Properties predicted by machine learning

When Pd₂AsTe (P2₁/c) is calculated with ML-r2SCAN, the predicted band gap is 0.00 eV.
We ran ML-r2SCAN on Pd6Ni5 (C2/c) and found that its formation energy is 0.03 eV/atom.
When ScVSn₆S₄O₁₀ (R3̄m) is calculated with ML-r2SCAN (remark: without LO-TO splitting), the highest zone-center phonon is 705 cm-1.
We ran ML-r2SCAN+rVV10 with HSE06 band edges on a Se-for-Sb substitution in SbAsO₄ (P2₁/m) (remark: further charges may be stable) and found that its transition level above valence band (+1/0) is 2.29 eV.
We ran ML-r2SCAN and r2SCAN+rVV10 on CaLa₂Te₄ (P2/m) and found that its electronic permittivity is 7.03.
When IrSn deposited on indium arsenide (001) is calculated with ML-r2SCAN, the interface energy is 0.77 J/m².
When CsLiP₂O₆ (Fdd2) is calculated with ML-r2SCAN, the electron effective mass is 0.52 m_e.
We ran ML-r2SCAN on YZn(PO₄)(SO₄) (I4̄m2) (T/K = 300) and found that its isotopically pure lattice thermal conductivity is 2.87 W/(m K).
We ran ML-r2SCAN on a neutral O vacancy in CaLaAlO4 (I4mm) (O-rich) and found that its formation energy is 6.60 eV.
We ran ML-r2SCAN+U on AgGaO3 (R-3) and found that its bulk modulus is 165 GPa.
We ran ML-r2SCAN on melt-quenched amorphous tin gallium lanthanum oxide (Sn₀.₅Ga₀.₃₁La₀.₁₉O₁.₇₅) (remark: a learned potential made the glass) and found that its static dielectric constant is 15.4.
We ran ML-r2SCAN+rVV10 with HSE06 band edges on platinum dioxide (100) [Pnnm] on a dicalcium stannide (001) [Pnma] substrate and found that its valence offset (film less substrate) is -1.20 eV.
We ran ML-r2SCAN on α-FeSi₂ deposited on beryllium telluride (001) and found that its interface energy is 1.80 J/m².
When melt-quenched amorphous (Si₀.₅₄Ge₀.₃₈Zr₀.₀₈)O₂ is calculated with ML-r2SCAN+rVV10 (remark: a learned potential made the glass), the formation energy is -2.53 eV/atom.
We ran ML-r2SCAN on crystalline Nb₃WC₄ deposited on a-ZrO₂ (remark: a learned potential made the glass) and found that its unrelaxed work of separation is 1.68 J/m².
We ran ML-r2SCAN on Tl₂Ge₂Se₅(1 0 0) (C2/c) (from the bulk band edges) and found that its ionization potential is 5.50 eV.
When cobalt triantimonide (110) [Im3̄] contacted by calcium(111) [Fm3̄m] is calculated with ML-r2SCAN+rVV10 with HSE06 band edges (remark: this method failed a lab check), the electron barrier is 0.62 eV.
We ran ML-HSE06 on C₂₆H₃₁NO₄ (P1) and found that its predicted band gap is 4.32 eV.
We ran ML-r2SCAN+U and HSE06 on LaCr(AsO₄)₂ (P3̄) and found that its static dielectric constant is 18.3.
We ran ML-r2SCAN on a neutral Ag-site vacancy in SrAg₅Sn (Pnma) (at the Ag-rich extreme) and found that its formation energy is 0.48 eV.
When Sc on Cd's site in Mg2Cd3TeS4 (I-4m2) is calculated with ML-r2SCAN+rVV10 with HSE06 band edges (remark: further charges may be stable), the transition level above valence band (0/-1) is 1.92 eV.
When a La₀.₅Y₀.₅Ga₀.₅Lu₀.₅O₃/SrₓPb₁₋ₓSnO₃ (x = 0.5) heterostructure grown on SrTiO₃(001) is calculated with an ML model of a dielectric-dependent hybrid + spin-orbit coupling (remark: this method failed a lab check), the electron barrier from the first layer into the second is -3.04 eV.
When a neutral O-site vacancy in SrCuO₃ (P6₃cm) (at the O-rich extreme) is calculated with ML-r2SCAN+U, the formation energy is 0.03 eV.
When a strontium hafnate/lanthanum scandate heterostructure grown on SrSnO₃(001) is calculated with an ML model of a dielectric-dependent hybrid + spin-orbit coupling (remark: this method failed a lab check), the hole barrier from the first layer into the second is -0.52 eV.